AgLiTiTe3 [C2/m] / ML-r²SCAN / estimated band gap: 0.15 eV
Si(110) surface [Fm-3m] / ML-r²SCAN / work function: 4.81 eV
TaPd2In [Pmmn], (001) surface / ML-r²SCAN / adsorption energy of S by r2SCAN: -1.60 eV
cubic ZrO2 (110) grown on CuCrO2 (1-102) / ML-r²SCAN+rVV10 (remark: this method failed a lab check) / work of separation: 1.63 J/m²
Ca4V3O7 [Immm] / ML-r²SCAN+U / electron effective mass: 1.05 m_e
TlVO2F2 [P21/m] / ML-HSE / estimated band gap: 3.06 eV
SrTi0.75Ge0.25O3/YSc0.25In0.75O3, strained to NdGaO3 (001) / an ML model of a dielectric-dependent hybrid with spin–orbit coupling (remark: this method failed a lab check) / hole barrier from the first layer into the second: 0.01 eV
AgVO2(NO3) [P21/m] / ML-r²SCAN+U+rVV10 / estimated band gap: 0.96 eV
amorphous In37Se49Te14 / ML-r²SCAN with HSE06's shift (remark: a learned potential made the glass; this method failed a lab check) / estimated Tauc gap: 1.09 eV
Pa4Mg3Si2(10-2) surface [P2/m] / ML-r²SCAN / work function: 3.47 eV
Al0.125Ga0.875As0.8125Sb0.1875/Al0.9375Ga0.0625As0.6875P0.3125, strained to Zn0.375Cd0.625Se (001) / ML-HSE06 with spin–orbit coupling (remark: this method failed a lab check) / electron barrier from the first layer into the second: 0.12 eV
Ta2Sb16AsS5 [R-3m] / ML-r²SCAN+rVV10 / formation energy: -0.18 eV/atom